{"formula": "CrSrSb3", "sg": "Pbcm", "xc": "ML-r²SCAN+rVV10", "minimum plasma frequency [eV]": 0.67}
{"formula": "AlZn4CuIrPd", "sg": "I-42m", "xc": "ML-r2SCAN", "minimum plasma frequency [eV]": 4.82}
{"formula": "Cu2AuSr", "sg": "Pmmn", "xc": "ML-r2SCAN", "minimum plasma frequency [eV]": 2.51}
{"formula": "Cu5Pd6Cr", "sg": "Cmmm", "xc": "ML-r2SCAN", "minimum plasma frequency [eV]": 3.20}
{"formula": "Pt3AuN4", "sg": "R3m", "xc": "ML-r²SCAN+rVV10", "minimum plasma frequency [eV]": 1.95}
{"formula": "Sc3Co2In3", "sg": "P-62m", "xc": "ML-r2SCAN", "minimum plasma frequency [eV]": 2.44}
{"formula": "La3MgIn2", "sg": "P4/mmm", "xc": "ML-r2SCAN", "minimum plasma frequency [eV]": 2.28}
{"formula": "Sc3SiP4", "sg": "Cmmm", "xc": "ML-r2SCAN", "minimum plasma frequency [eV]": 3.34}
{"formula": "LaNbMg6", "sg": "P4/mmm", "xc": "ML-r2SCAN", "minimum plasma frequency [eV]": 2.41}
{"formula": "Au6HfMg5", "sg": "Immm", "xc": "ML-r2SCAN", "minimum plasma frequency [eV]": 4.88}
{"formula": "Ca2Au2AlGa3", "sg": "Cm", "xc": "ML-r2SCAN", "minimum plasma frequency [eV]": 3.86}
{"formula": "Sn4Au5Zn4", "sg": "Cmm2", "xc": "ML-r2SCAN", "minimum plasma frequency [eV]": 4.19}